Learned estimates of DFT results for known or invented materials (not calculations):

With ML-r2SCAN meta-GGA, we obtain for NbYBa2O6(010) (P21/c) (from the bulk band edges) a conduction band minimum below the vacuum level of 2.5 eV.